Surrogate-model predictions

Task: estimate the ML-estimated HSE result for scandium on the gallium site complexed with silicon on the gallium site in CuAu-I ordered GaInAs2 in P-4m2, #115 (ordered alloy).
Answer: binding energy (positive if they attract) (between neutral defects) 0.01 eV

Q: What does ML-predicted HSE give for interstitial arsenic complexed with the chlorine interstitial in GaAs?
A: The binding energy (positive if they attract) (between neutral defects) is 1.1 eV.